Properties predicted by machine learning for real and hypothetical materials (not simulated directly).

Calculations on a cubic Pd (100)/cubic SrTe (100) stack, coincidence cell 2 with ML-r2SCAN+rVV10 with HSE06 band edges (remark: this method failed a lab check) yield an electron barrier of 0.8 eV. Calculations on CdCrO4 (cadmium chromate) [P21/c, monoclinic] with ML-r2SCAN meta-GGA yield an electron effective mass of 5 electron masses. Calculations on hexagonal MoTe2 (0001) covered by cubic LaB6 (111), coincidence cell 2 with ML-r2SCAN+rVV10 (remark: this method failed a lab check) yield a work of separation of 0.4 J/m². Calculations on Ba2Ca2O12ScTa2Y [Pnma, orthorhombic] with ML-r2SCAN meta-GGA yield an electronic permittivity by r2SCAN of 4.3. With ML-r2SCAN+rVV10, we obtain for HfK2PuTe4 [P2/m, monoclinic] a shear modulus of 20 GPa. Calculations on Al6Ta5 [Immm, orthorhombic] with ML-r2SCAN, quasi-harmonic to first order yield a mean linear thermal expansion at 300 K by r2SCAN of 8 10⁻⁶/K. Calculations on the Sn (100)/scheelite-structured CaMoO4 (112) interface with ML-r2SCAN+rVV10 with HSE06 band edges yield an electron barrier of 0.7 eV. Calculations on Dy2U4N4O [Cmc21] with ML-r2SCAN, quasi-harmonic to first order yield a mean linear thermal expansion at 300 K by r2SCAN of 8 10⁻⁶/K. With ML-r2SCAN+rVV10 with HSE06 band edges, we obtain for Pnma LaGaO3(001) on Ia-3 Sc2O3(100) a valence offset (film less substrate) of 0.0 eV. Calculations on the (0001) AlNi18O38 surface [R-3, rhombohedral] with ML-r2SCAN meta-GGA yield a surface energy of 0.2 J/m². Calculations on In2PaPd4Y3 [Cmmm, orthorhombic] with ML-r2SCAN meta-GGA yield a formation energy of -0.8 eV per atom. Calculations on amorphous B56Si29Ca15 oxide with ML-r2SCAN with HSE06's shift (remark: a learned potential made the glass; this method failed a lab check) yield a predicted Tauc gap of 7.2 eV. With ML-r2SCAN+rVV10, we obtain for CsNbS3 [P63/mmc, hexagonal] a bulk modulus of 28 GPa. Calculations on NiRhV3 [I4mm, tetragonal] with ML-r2SCAN meta-GGA yield a formation energy of -0.2 eV per atom. With ML-r2SCAN meta-GGA, we obtain for a film of crystalline Mo3VC4 on amorphous ZrO2 (remark: a learned potential made the glass) a unrelaxed work of separation of 1.4 J/m². With ML-r2SCAN meta-GGA, we obtain for Ba2PPt8 [Amm2, orthorhombic] a bulk modulus of 146 GPa. With ML-r2SCAN meta-GGA, we obtain for the (001) Mn2Pd9Te surface [P4/mmm, tetragonal] a surface energy of 1.2 J/m². With ML-r2SCAN+rVV10 with HSE06 band edges, we obtain for P6/mmm YSi2(11-20) on P-3m1 SrZn2P2(0001) (remark: this method failed a lab check) an electron barrier of 0.8 eV. Calculations on the (10-12) surface of NaAuTe [P63/mmc] with ML-r2SCAN+rVV10 yield a work function of 4.2 eV. Calculations on the (012) BLiSSe surface [I212121, orthorhombic] (from the bulk band edges) with ML-HSE06 hybrid DFT yield an ionization energy of 6.2 eV. Calculations on ReO3 in contact with α-Ga2O3 (0001) with ML-r2SCAN with HSE06 band edges (remark: this method failed a lab check) yield an electron barrier of 2.8 eV. Calculations on Pt5SnSi [P4/mmm] with ML-r2SCAN meta-GGA yield a phonon-limited resistivity at 300 K of 18 μΩ cm. With ML-r2SCAN meta-GGA, we obtain for ZrAsH [P-6m2] a shear modulus of 106 GPa. With ML-r2SCANh, we obtain for AlLaNb6O12 [P-31m, trigonal] a static dielectric constant of 17. With ML-r2SCAN meta-GGA, we obtain for the (011) Ga5Rh surface [Cmmm, orthorhombic] a surface energy of 0.7 J/m². Calculations on the K (110)/orthorhombic perovskite-structured SrHfO3 (001) interface with ML-r2SCAN+rVV10 with HSE06 band edges yield an electron barrier of 1.0 eV. Calculations on amorphous B84Ti16 oxide with ML-r2SCAN+rVV10 (remark: a learned potential made the glass) yield a Young's modulus of 39 GPa. With ML-r2SCAN meta-GGA, we obtain for CuI4Y [C2/m, monoclinic] an electronic permittivity by r2SCAN of 4.6. Calculations on H dissolved in Cu at 750 K with ML-r2SCAN meta-GGA yield a free energy of segregation to grain boundaries of -0.2 eV. Calculations on orthorhombic Zr2Se (010) covered by cubic Nb3Sn (110), coincidence cell 3 with ML-r2SCAN+rVV10 (remark: this method failed a lab check) yield a work of separation of 3.7 J/m². With ML-r2SCAN meta-GGA, we obtain for Re2P in contact with InGaAs2 (001) an interface energy of 1.5 J/m². Calculations on HgTe2 [Pnnm] with ML-G0W0 with spin-orbit coupling yield a predicted band gap of 0.5 eV.